# Neural-network predictions

Calculations on the Mo₃Al–amorphous HfSiO₄ interface, with 4.5 interfacial O atoms per nm² with ML-r2SCAN (remark: a learned potential made the glass; this method failed a lab check) yield an effective gate work function φm,eff of 4.48 eV.

Calculations on Cl on O's site in MgCd3O4 [P-43m] with ML-r2SCAN with HSE06 band edges (remark: further charges may be stable) yield an ε(+/0) − Ev of 1.79 eV.

With ML-HSE06, we obtain for V2GeP2Ru [P-1] an estimated Eg of 0.00 eV.

Calculations on amorphous Si57Sc24Mg19 oxynitride with 15% N with ML-r2SCAN with HSE06's shift (remark: a learned potential made the glass; this method failed a lab check) yield an estimated optical gap E_opt from Tauc extrapolation of 5.19 eV.

Calculations on Y₆AsP₃Se₂ [No. 12] with ML-r2SCAN yield an unscreened plasma frequency of 4.19 eV.

With ML-r2SCAN+rVV10 with HSE06 band edges, we obtain for single-layer GaTe contacted by Fe(110) (remark: this method failed a lab check) an electron barrier height of 0.63 eV.

Calculations on a-SiO₂/a-HfO₂ (oxide layer: 50% Ca + 50% Gd) with ML-r2SCAN (remark: a learned potential made the glass; this method failed a lab check; the HfO2 is largely crystalline) yield a threshold voltage shift of -0.694 V.

With ML-HSE06, we obtain for MgInAlS₄ [No. 2] an estimated Eg of 3.14 eV.

Calculations on HfTiNi₂Te₂O₁₂ [No. 102] with ML-r2SCAN yield a CBM effective mass of 0.94 m₀.

With ML-PBEsol, we obtain for the (001) surface of Ru5GeS4 [I4/m] a WF of 4.81 eV.

Calculations on CaMgPd₃O₈ [No. 166] with ML-r2SCAN+U yield an estimated Eg of 1.75 eV.

Calculations on Tl diffusing interstitially in Tl₂PtCl₄ [No. 123] (ion charge: 1, path: the easiest) with ML-r2SCAN+rVV10 on a learned potential's paths yield a migration energy of 0.48 eV.

Calculations on SrAl2Te4 [I4/m] with ML-HSE06 yield an estimated Eg of 2.34 eV.

Calculations on InGaO₃(101̄0) with a NiSi(111) overlayer with ML-r2SCAN+rVV10 with HSE06 band edges (remark: this method failed a lab check) yield an electron barrier height of 0.23 eV.

With ML-r2SCAN, we obtain for CeNi₅Sn(101̄1) [No. 194] a surface energy per unit area of 1.65 J/m².

Calculations on Sr₆Li₂Ag₄Te₃S₃F₆ [No. 5] with ML-r2SCAN yield a mh* of 0.86 m₀.